# Estimates from a network trained on simulations for known or invented materials

formula & symmetry & system & method & remark & result \\
\hline
La4Zn3O4TeSe2S2 & I-4m2 & F on Se's site & an ML model of the study of a defect (r2SCAN, against HSE06's band edges) & further charges may be stable & E_form (mid-gap Fermi level, growth conditions favoring the defect) 1.26 eV \\
Sr3GeO & Imma & O self-interstitial, under the most favorable growth conditions for the defect & ML-r2SCAN with HSE06 band edges & further charges may be stable & energy of defect formation with the Fermi level at the gap centre 1.31 eV \\
ZnAgYTe3 & R3m & interstitial H atom & an ML model of the study of a defect (r2SCAN+rVV10, against HSE06's band edges) & further charges may be stable & E_form (mid-gap Fermi level, growth conditions favoring the defect) 1.44 eV \\
BiCaLi & F-43m & substitutional S on the Bi site, under the most favorable growth conditions for the defect & ML-r2SCAN with HSE06 band edges & further charges may be stable & energy of defect formation with the Fermi level at the gap centre 1.36 eV \\
Ba2In2O5 & Ima2 & Al on In's site & an ML model of the study of a defect (r2SCAN, against HSE06's band edges) & further charges may be stable & E_form (mid-gap Fermi level, growth conditions favoring the defect) 0.50 eV \\
Ta2Si3WO14 & C2 & substitutional Hf on the W site, under the most favorable growth conditions for the defect & ML-r2SCAN with HSE06 band edges & further charges may be stable & energy of defect formation with the Fermi level at the gap centre 2.03 eV \\
Hf3ZrO8 & P-1 & Ti on Hf's site, in the growth that favours it most & ML-r2SCAN with HSE06 band edges & further charges may be stable & energy of defect formation with the Fermi level at the gap centre 0.72 eV \\
ScSe2 & C2/m & substitutional As on the Se site, under the most favorable growth conditions for the defect & ML-r2SCAN with HSE06 band edges & further charges may be stable & energy of defect formation with the Fermi level at the gap centre 1.75 eV \\
MgIn2O4 & Fd-3m & interstitial H, in the growth that favours it most & ML-r2SCAN with HSE06 band edges & further charges may be stable & energy of defect formation with the Fermi level at the gap centre 0.18 eV \\
DyNbO4 & I41/a & interstitial H & an ML model of the study of a defect (r2SCAN, against HSE06's band edges) & further charges may be stable & E_form (mid-gap Fermi level, growth conditions favoring the defect) 0.96 eV \\
BeAs2 & C2/c & substitutional Fe on the As site, under the most favorable growth conditions for the defect & ML-r2SCAN with HSE06 band edges & further charges may be stable & energy of defect formation with the Fermi level at the gap centre 2.60 eV \\
CdSnAs2 (cadmium tin diarsenide) & I-42d & As antisite on the Sn site, under the most favorable growth conditions for the defect & ML-r2SCAN+rVV10 with HSE06 band edges & further charges may be stable & energy of defect formation with the Fermi level at the gap centre 0.64 eV \\
Be2Na4K2O5 & P42/mnm & substitutional Al on the Be site, under the most favorable growth conditions for the defect & ML-r2SCAN with HSE06 band edges & further charges may be stable & energy of defect formation with the Fermi level at the gap centre 1.10 eV \\
ordered Mg0.75Cd0.25Se & I-42m & substitutional Al on the Mg site & an ML model of the study of a defect (r2SCAN+rVV10, against HSE06's band edges, with one trapped carrier's self-interaction removed) & further charges may be stable & E_form (mid-gap Fermi level, growth conditions favoring the defect) -0.44 eV \\
Nb2Se9 & P-1 & substitutional Br on the Se site, under the most favorable growth conditions for the defect & ML-r2SCAN+rVV10 with HSE06 band edges & further charges may be stable & energy of defect formation with the Fermi level at the gap centre 0.60 eV \\
Cu2ZnSiSe4 (copper zinc silicon selenide) & Pmn21 & substitutional Mg on the Cu site, under the most favorable growth conditions for the defect & ML-r2SCAN with HSE06 band edges & further charges may be stable & energy of defect formation with the Fermi level at the gap centre 0.94 eV \\
GaLaSr2O5 & Ima2 & Sr antisite on the La site, under the most favorable growth conditions for the defect & ML-r2SCAN with HSE06 band edges & further charges may be stable & energy of defect formation with the Fermi level at the gap centre -0.43 eV \\
GaRh2Nb2Sb & I-42d & substitutional O on the Sb site, under the most favorable growth conditions for the defect & ML-r2SCAN with HSE06 band edges & further charges may be stable & energy of defect formation with the Fermi level at the gap centre 5.48 eV \\
Zn2Ge2As3P & C2 & interstitial H, in the growth that favours it most & ML-r2SCAN with HSE06 band edges & further charges may be stable & energy of defect formation with the Fermi level at the gap centre 1.77 eV \\
RuSi2O6 & C2/c & O vacancy defect & an ML model of the study of a defect (r2SCAN, against HSE06's band edges) & further charges may be stable & E_form (mid-gap Fermi level, growth conditions favoring the defect) 2.25 eV \\
BiYO3 & R3c & substitutional Ca on the Y site, under the most favorable growth conditions for the defect & ML-r2SCAN with HSE06 band edges & further charges may be stable & energy of defect formation with the Fermi level at the gap centre -0.36 eV \\
Hg4LuLa3Rb4Te12 & Cmcm & substitutional P on the Te site & an ML model of the study of a defect (r2SCAN+rVV10, against HSE06's band edges) & further charges may be stable & E_form (mid-gap Fermi level, growth conditions favoring the defect) 1.21 eV \\
HfSm2S5 & Pnma & S vacancy defect, under the most favorable growth conditions for the defect & ML-r2SCAN with HSE06 band edges & further charges may be stable & energy of defect formation with the Fermi level at the gap centre 0.08 eV \\
SrLaGaO4 (strontium lanthanum gallate) & Cmcm & interstitial H atom & an ML model of the study of a defect (r2SCAN, against HSE06's band edges) & further charges may be stable & E_form (mid-gap Fermi level, growth conditions favoring the defect) 0.77 eV \\
CaAl2Si2O8 (CAS2) & P-1 & interstitial H atom, under the most favorable growth conditions for the defect & ML-r2SCAN with HSE06 band edges & further charges may be stable & energy of defect formation with the Fermi level at the gap centre 1.11 eV \\
LaPS & Pnma & substitutional As on the S site, under the most favorable growth conditions for the defect & ML-r2SCAN with HSE06 band edges & further charges may be stable & energy of defect formation with the Fermi level at the gap centre 1.15 eV \\
BaPd2S4 & P21/m & F on S's site, in the growth that favours it most & ML-r2SCAN with HSE06 band edges & further charges may be stable & energy of defect formation with the Fermi level at the gap centre 1.60 eV \\
Mo4HgCaSr2O16 & P-1 & O vacancy defect & an ML model of the study of a defect (r2SCAN, against HSE06's band edges) & further charges may be stable & E_form (mid-gap Fermi level, growth conditions favoring the defect) 1.28 eV \\
GaAg2BSe4 & I-4 & substitutional Si on the B site, under the most favorable growth conditions for the defect & ML-r2SCAN with HSE06 band edges & further charges may be stable & energy of defect formation with the Fermi level at the gap centre 0.90 eV \\
BeSiN2 (beryllium silicon nitride) & Pna21 & substitutional As on the Si site, under the most favorable growth conditions for the defect & ML-r2SCAN with HSE06 band edges & further charges may be stable & energy of defect formation with the Fermi level at the gap centre 2.84 eV \\
Ac3Si6N11 & P4bm & Rh on Si's site & an ML model of the study of a defect (r2SCAN, against HSE06's band edges, with one trapped carrier's self-interaction removed) & further charges may be stable & E_form (mid-gap Fermi level, growth conditions favoring the defect) 4.04 eV \\
BiAl7O12 & P-1 & O vacancy, in the growth that favours it most & ML-r2SCAN with HSE06 band edges & further charges may be stable & energy of defect formation with the Fermi level at the gap centre 2.94 eV \\